Machine-learning estimates, not calculations

cubic ZrRh3(110) grown on orthorhombic SrSnO3(001) by ML-estimated r2SCAN+rVV10 (remark: this method failed a lab check: work of separation) -> work of separation 2.62 J/m²
Sn(100) on BiOCl(001) (matlockite structure) by ML-estimated r2SCAN+rVV10 (remark: this method failed a lab check: a work of adhesion's change between two substrates) -> work of separation 0.29 J/m²